Within ML-r2SCAN, SrIrWSe5 (space group R3) is found to have a piezoelectric coefficient d_33 maximized over crystal orientation of 14.4 pC/N.
Within ML-r2SCAN+rVV10 and r2SCAN, Ag2 Cd1 Ge1 Se4 (space group I-42m, #121) is found to have a piezoelectric coefficient d_33 maximized over crystal orientation of 6.7 pC/N.
Dy15 Ga4 O25 Sr1 Te7 Tl1 (space group Pmn2₁, #31) was studied in ML-r2SCAN, where its piezoelectric coefficient d_33 maximized over crystal orientation equals 5.0 pC/N.
Bi3 La5 O12 (space group I2₁2₁2₁, #24) was studied in ML-r2SCAN, where its piezoelectric coefficient d_33 maximized over crystal orientation equals 7.4 pC/N.
Ca2 Ga2 O7 Zr1 (space group P1, #1) was studied in ML-r2SCAN, where its piezoelectric coefficient d_33 maximized over crystal orientation equals 5.5 pC/N.
Ba1 In4 O7 (space group Pmn2₁, #31) was studied in ML-r2SCAN, where its piezoelectric coefficient d_33 maximized over crystal orientation equals 41.7 pC/N.
Be1 Li2 Si1 Te4 (space group I-4, #82) was studied in ML-r2SCAN+rVV10 and r2SCAN, where its piezoelectric coefficient d_33 maximized over crystal orientation equals 2.3 pC/N.